These calculated values have been blurred a little, so none is exact.

Based on approximate r²SCAN, the E_rel (substitutional, Ge atomic layer 2, main interface site = 0) for Si_Ge at the GaAs/Ge(001) heterointerface (1.55·10¹⁴ at./cm²) is estimated at about 0.08 eV.
Evaluating the ΔE (main interface site → interfacial interstitial site) for Na_i at the Ge/Si0.25Ge0.75(001) heterointerface (1.59·10¹⁴ at./cm²) (remark: the alloy is an ordered stand-in) with approximate HSE06 gives -0.01 eV.
Applied to Mg incorporated on Al or Ga sites at the Al0.25Ga0.75N/GaN(0001) heterojunction interface (2.85·10¹⁴ at./cm²), approximate r²SCAN gives the energy difference ΔE for Ga-site substitution in the first GaN atomic layer, measured from the main interface site as -0.02 eV.
The approximate HSE06 result for the energy difference ΔE (In site in the bulk-like region of InP minus main interfacial site) of Cd in place of Ga or In at the interface of In0.5Ga0.5As on InP(001) (1.43×10¹⁴ per cm²) is about 0.25 eV.
Q: What is the approximate r²SCAN energy on the substitutional site in the interior of Ge relative to the main interface site for Pb replacing Ge or Si at the interface between Ge and the Si(001) substrate (1.69·10¹⁴ at./cm²)? A: about 0.07 eV.
Approximate r²SCAN predicts the energy on the substitutional site in the interior of Si relative to the main interface site for Ga replacing Ge or Si at the interface between Ge and the Si(110) substrate (1.59·10¹⁴ at./cm²) to be 0.50 eV.
The table lists the approximate r²SCAN energy difference ΔE (As site in the bulk-like region of GaAs minus main interfacial site) for interfacial As-site Bi in the Al0.25Ga0.75As/GaAs(001) heterostructure (1.56·10¹⁴ at./cm²) as about 0.0 eV.
In the case of interfacial As-site Se in the Al0.5Ga0.5As/GaAs(001) heterostructure (1.56·10¹⁴ at./cm²), the solute energy measured from the principal interface site (substitutional for As, third GaAs atomic plane) from approximate r²SCAN is 0.11 eV.
With exchange and correlation described by approximate r²SCAN, the energy difference ΔE for Si-site substitution in the first Si0.5Ge0.5 atomic layer, measured from the main interface site for substitutional Sb on Ge or Si sites at the Si0.5Ge0.5/Ge(001) interface (1.55·10¹⁴ at./cm²) (remark: the alloy is an ordered stand-in) is about 0.09 eV.
